Machine-learning estimates, not calculations

Task: estimate the ML-estimated r²SCAN+rVV10 result for a Nb3Ge(100)/Ni5Ge3(110) junction.
Answer: work of separation (WoS) 3.86 J/m2

Task: estimate the ML-estimated r²SCAN+rVV10 result for P63/mmc WSe2(0001) on Pnma BaBr2(001).
Answer: work of separation (WoS) 0.28 J/m2

Q: What does ML-estimated r²SCAN+rVV10 give for a PbF2(111)/BaMg2P2(0001) junction?
A: The work of separation (WoS) is 1.45 J/m2.

Q: What does ML-estimated r²SCAN+rVV10 give for a RbCaF3(110)/AgAlTe2(110) junction?
A: The work of separation (WoS) is 0.87 J/m2.

Q: What does ML-estimated r²SCAN+rVV10 give for an In2Ge2O7(010)/Li3As(10-10) junction?
A: The work of separation (WoS) is 1.71 J/m2.

Q: What does ML-estimated r²SCAN+rVV10 give for P21/m NbSe3(001) on Fm-3m Cs2PbCl6(100) (remark: this method failed a lab check: work of separation)?
A: The work of separation (WoS) is 0.19 J/m2.

Q: What does ML-estimated r²SCAN+rVV10 give for P4/nmm WO3(001) on P-43m Cu3NbS4(100)?
A: The work of separation (WoS) is 0.5 J/m2.

Q: What does ML-estimated r²SCAN+rVV10 give for Re(0001) on BeAl2O4(100) (olivine structure) (remark: this method failed a lab check: a work of adhesion's change between two substrates)?
A: The interfacial cleavage energy is 1.62 J/m2.

Task: estimate the ML-estimated r²SCAN+rVV10 result for Pm-3m YbPd(110) on Fm-3m Co2MnSi(110).
Answer: work of separation (WoS) 2.73 J/m2

Task: estimate the ML-estimated r²SCAN+rVV10 result for a BaMoO3(100)/InP(110) junction (remark: this method failed a lab check: work of separation).
Answer: work of separation (WoS) 1.05 J/m2

Q: What does ML-estimated r²SCAN+rVV10 give for I4/mcm Co2B(211) on Pbcm TlF(100) (remark: this method failed a lab check: work of separation)?
A: The work of separation (WoS) is 0.87 J/m2.

Task: estimate the ML-estimated r²SCAN+rVV10 result for Cmcm VB(010) on C2/m CuAl(001).
Answer: work of separation (WoS) 4.15 J/m2

Task: estimate the ML-estimated r²SCAN+rVV10 result for a rhombohedral Al2O3(01-12)/ZnO2H2(001) junction.
Answer: work of separation (WoS) 2.23 J/m2

Task: estimate the ML-estimated r²SCAN+rVV10 result for an Au(100)/SnTe(100) junction (remark: this method failed a lab check: work of separation).
Answer: work of separation (WoS) 1.26 J/m2

Q: What does ML-estimated r²SCAN+rVV10 give for a CdBr2(0001)/TlInSe2(100) junction?
A: The work of separation (WoS) is 0.18 J/m2.

Task: estimate the ML-estimated r²SCAN+rVV10 result for a ZrTe2(0001)/ZrH2(101) junction.
Answer: work of separation (WoS) 0.8 J/m2

Task: estimate the ML-estimated r²SCAN+rVV10 result for a TaSe3(10-1)/Nb3Ge(111) junction.
Answer: work of separation (WoS) 2.37 J/m2

Task: estimate the ML-estimated r²SCAN+rVV10 result for a Ni3Se2(01-12)/K2Te(110) junction (remark: this method failed a lab check: work of separation).
Answer: work of separation (WoS) 0.47 J/m2

Q: What does ML-estimated r²SCAN+rVV10 give for a Cu2SnTe3(010)/CoCr2O4(110) junction (remark: this method failed a lab check: work of separation)?
A: The work of separation (WoS) is 1.03 J/m2.

Task: estimate the ML-estimated r²SCAN+rVV10 result for a Cr2AlC(0001)/V(111) junction.
Answer: work of separation (WoS) 5.11 J/m2

Task: estimate the ML-estimated r²SCAN+rVV10 result for a V8N(100)/LaLuO3(001) junction (remark: this method failed a lab check: work of separation).
Answer: work of separation (WoS) 2.6 J/m2

Q: What does ML-estimated r²SCAN+rVV10 give for P4/mbm Hf3Si2(110) on I23 Bi12SiO20(110) (remark: this method failed a lab check: work of separation)?
A: The work of separation (WoS) is 3.64 J/m2.

Task: estimate the ML-estimated r²SCAN+rVV10 result for an YPt3(100)/RbLaSe2(10-14) junction (remark: this method failed a lab check: work of separation).
Answer: work of separation (WoS) 1.4 J/m2

Q: What does ML-estimated r²SCAN+rVV10 give for a TiW(111) [bcc (111)]/CaCd2As2(10-11) junction (remark: this method failed a lab check: work of separation)?
A: The work of separation (WoS) is 2.53 J/m2.